1. ScMo2B4 (Immm, No. 71): ML-DFT-r2SCAN ħω_p 4.73 eV
2. Im-3m K(100) on Pnna SnWO4(010): ML-r²SCAN+rVV10 with HSE06 band edges (remark: this method failed a lab check) barrier height Φ_Bn -0.05 eV
3. two-layer Li2WSe4: ML-r²SCAN+rVV10 (remark: this method failed a lab check) work of adhesion 0.205 J/m2
4. InxAl1−xAs (x = 0.4375)/AlP heterostructure (substrate: GaAs(001)): ML-HSE06+SOC (remark: this method failed a lab check) VBO (In0.4375Al0.5625As − AlP) 0.75 eV